Formula  Theory  Remark  Result
Pnma NdGaO3(001) on R3m BaTiO3(11-20)  ML-r²SCAN+rVV10 with HSE06 band edges  4f levels left out  valence-band offset (NdGaO₃ minus BaTiO₃) 0.1 eV
P-3m1 SrMg2Bi2(0001) on P63/mmc WS2(0001), fit 2  ML-r²SCAN+rVV10 with HSE06 band edges  -  valence-band offset (SrMg₂Bi₂ minus WS₂) 1.6 eV